Estimated by a model fitted to DFT

* sapphire (Al2O3), pair made of substitutional tantalum on the aluminum site and substitutional lanthanum on the aluminum site: ML-estimated HSE binding energy ((La_Al–Ta_Al)^{+2} formed from La_Al^{0} + Ta_Al^{+2}, positive means attraction) 0.41 eV
* monoclinic HfO2 (space group P21/c), C on O's site next to W on Hf's site: surrogate HSE binding energy ((C_O–W_Hf)^{-3} formed from C_O^{-2} + W_Hf^{-1}, positive means attraction) -0.04 eV
* beta-Ga2O3 (space group C2/m), La on Ga's site next to Y on Ga's site: ML-HSE binding energy (neutral pair from neutral constituents, positive means attraction) 0.05 eV
* 4H-SiC, pair made of substitutional chlorine on the silicon site and substitutional chlorine on the carbon site: surrogate HSE binding energy ((Cl_C–Cl_Si)^{+2} formed from Cl_C^{+2} + Cl_Si^{0}, positive means attraction) 3.09 eV
* diamond cubic Si (space group Fd-3m), P on Si's site next to interstitial Co: ML-HSE binding energy ((P_Si–Co_i)^{0} formed from P_Si^{+1} + Co_i^{0} + e⁻, positive means attraction) 0.24 eV